| Crystal | Functional | Remark | Effective workfunction Φ_eff [eV] |
|---|---|---|---|
| AlCu–HfO₂ interface, interfacial oxygen 7 nm⁻² | ML-r2SCAN | a learned potential made the glass; this method failed a lab check | 3.78 |
| HfMn–SiO₂ interface | ML-r2SCAN | a learned potential made the glass; this method failed a lab check | 3.67 |
| LaNi–Al₂O₃ interface, interfacial oxygen 2 nm⁻² | ML-r2SCAN | a learned potential made the glass; this method failed a lab check | 3.22 |
| Hf₃Ga–Al₂O₃ interface, interfacial oxygen 2 nm⁻² | ML-r2SCAN | a learned potential made the glass; this method failed a lab check | 3.73 |
| crystalline HfZrN₂–SiO₂ interface | ML-r2SCAN | a learned potential made the glass; this method failed a lab check | 4.47 |
| ScV–ZrO₂ interface | ML-r2SCAN | a learned potential made the glass; this method failed a lab check | 3.60 |
| AlSr–Al₂O₃ interface | ML-r2SCAN | a learned potential made the glass; this method failed a lab check | 3.27 |
| Ti₃V–HfSiO₄ interface | ML-r2SCAN | a learned potential made the glass; this method failed a lab check | 3.98 |
| largely disordered NiTi–ZrO₂ interface, interfacial oxygen 4.5 nm⁻² | ML-r2SCAN | a learned potential made the glass; this method failed a lab check | 3.74 |
| RuTa–Al₂O₃ interface | ML-r2SCAN | a learned potential made the glass; this method failed a lab check | 4.04 |
| crystalline Hf₃ZrN₄–HfSiO₄ interface | ML-r2SCAN | a learned potential made the glass; this method failed a lab check | 4.77 |
| BeNb–SiO₂ interface | ML-r2SCAN | a learned potential made the glass; this method failed a lab check | 3.94 |
| NbTc–HfO₂ interface | ML-r2SCAN | a learned potential made the glass; this method failed a lab check | 3.86 |
| AlCa on amorphous HfSiO4 with 2 O/nm² between them | ML-r2SCAN | a learned potential made the glass; this method failed a lab check | 3.72 |
| BiCa on amorphous SiO2 | ML-r2SCAN | a learned potential made the glass; this method failed a lab check | 3.26 |
| Al₃Ga–HfSiO₄ interface, interfacial oxygen 4.5 nm⁻² | ML-r2SCAN | a learned potential made the glass; this method failed a lab check | 3.95 |
| largely disordered Tl–Al₂O₃ interface, interfacial oxygen 2 nm⁻² | ML-r2SCAN | a learned potential made the glass; this method failed a lab check | 4.51 |
| Pb₃Sn–HfO₂ interface, interfacial oxygen 4.5 nm⁻² | ML-r2SCAN | a learned potential made the glass; this method failed a lab check | 4.77 |
| Sb₃Hf–ZrO₂ interface | ML-r2SCAN | a learned potential made the glass; this method failed a lab check | 4.16 |
| Ca₃Mg–ZrO₂ interface | ML-r2SCAN | a learned potential made the glass; this method failed a lab check | 3.52 |
| crystalline La₃TaN₄–HfO₂ interface | ML-r2SCAN | a learned potential made the glass; this method failed a lab check | 3.40 |
| crystalline Cr₃Ti–ZrO₂ interface | ML-r2SCAN | a learned potential made the glass; this method failed a lab check | 3.72 |
| crystalline Zr3MoC4 on amorphous Al2O3 with 4.5 O/nm² between them | ML-r2SCAN | a learned potential made the glass; this method failed a lab check | 3.89 |
| largely disordered IrTa–Al₂O₃ interface | ML-r2SCAN | a learned potential made the glass; this method failed a lab check | 4.23 |
| SnBa–Al₂O₃ interface, interfacial oxygen 4.5 nm⁻² | ML-r2SCAN | a learned potential made the glass; this method failed a lab check | 3.57 |
| Nb₃Sb–Al₂O₃ interface, interfacial oxygen 2 nm⁻² | ML-r2SCAN | a learned potential made the glass; this method failed a lab check | 4.22 |
| AlPt–HfSiO₄ interface | ML-r2SCAN | a learned potential made the glass; this method failed a lab check | 4.37 |
| Sr₃Ru–HfO₂ interface | ML-r2SCAN | a learned potential made the glass; this method failed a lab check | 3.23 |
| PbMo on amorphous ZrO2 | ML-r2SCAN | a learned potential made the glass; this method failed a lab check | 4.20 |
| crystalline Ir3Cu on amorphous Al2O3 | ML-r2SCAN | a learned potential made the glass; this method failed a lab check | 5.22 |
| Zr3Hf on amorphous Al2O3 with 4.5 O/nm² between them | ML-r2SCAN | a learned potential made the glass; this method failed a lab check | 3.63 |
| crystalline Ru₃Ta–HfO₂ interface, interfacial oxygen 2 nm⁻² | ML-r2SCAN | a learned potential made the glass; this method failed a lab check | 4.32 |